Approximate values: calculated results with some random noise added.

For a system consisting of the Si₀.₇₅Ge₀.₂₅-on-Si(001) heterojunction (remark: the alloy is an ordered stand-in), the approximate DFT-r2SCAN valence band step from Si to Si₀.₇₅Ge₀.₂₅ is about -0.04 eV.
This section concerns migration of the Cu_Ta–Vac_Ta pair in WC-type tantalum nitride (P6̄m2, hexagonal) (remark: 2 of the search's elastic bands or relaxations gave no result, which could hide a lower path), whose (0 0 1) in-plane migration barrier in approximate DFT-r2SCAN is about 2.74 eV.
Evaluating the conduction band step from the bottom layer to the top layer for a vertical WSTe/HfNBr heterostructure of monolayers with approximate r²SCAN+rVV10 with HSE06 band edges gives about 1.15 eV.
The short answer is that the approximate DFT-HSE06 binding energy of the complex for neutral defects (positive = bound) for the F–Zr complex (F_O–Zr_Al) in α-alumina is 1.56 eV.
When a vertical SnS/ZrSe₂ heterostructure of monolayers (remark: unreliable, as it has next to no gap) is treated with approximate r²SCAN+rVV10 with HSE06 band edges, the conduction band step from the bottom layer to the top layer is about 1.96 eV.
If you need the E_rel (lowest found at r = 4.74 Å, q = +1, zero at the nearest pair) for the N–vacancy complex (N_O–Vac_O) in rhombohedral perovskite lanthanum aluminate, approximate DFT-r2SCAN gives 0.39 eV.
Turning to LaOCl on BiITe (remark: this method failed a lab check: barrier for holes), the approximate r²SCAN+rVV10 with HSE06 band edges valence band step from the top layer to the bottom layer amounts to about 1.71 eV.
The table lists the approximate DFT-r2SCAN segregation energy from bulk In₀.₂₅Ga₀.₇₅As for F as an interstitial at the interface of In0.25Ga0.75As on GaAs(001) (0.78×10¹⁴ per cm²) as about 0.07 eV.
Method: approximate DFT-r2SCAN; property: relative energy E_rel at the indium site in the 1st atomic plane of InP (main interface site taken as zero); structure: Ge in place of Al or In at the interface of In0.5Al0.5As on InP(001) (1.43×10¹⁴ per cm²); value: about 0.01 eV.
For the Sr–Ta complex (Sr_Hf–Ta_Hf) in ferroelectric orthorhombic hafnium oxide, we find the approximate DFT-HSE06 binding energy of the complex for neutral defects (positive = bound) to be about 4.4 eV.
Checked the approximate DFT-HSE06 binding energy of the complex for neutral defects (positive = bound) for the F–P complex (F_O–P_Ge) in alpha-quartz germanium dioxide (P3₁21, trigonal) (remark: F_O–P_Ge(0) has rearranged away from the named sites) and got 2.44 eV.
Approximate r²SCAN+rVV10 with HSE06 band edges conduction band step from the bottom layer to the top layer for a vertical BiClTe/HfS₃ heterostructure of monolayers: 0.46 eV.
The conduction band step from the substrate to the film that approximate r²SCAN+rVV10 with HSE06 band edges assigns to a film of I4/mmm Ba₂PbO₄ (001) on Pmn2₁ Ag₃PS₄ (100) is about -0.04 eV.
Approximate PBE0 puts the metastable trap level E_t − E_v (−/2−) for a vacancy of Ga next to interstitial H in InGaZnO4 (P2/m, an ordered alloy) at about 1.98 eV.
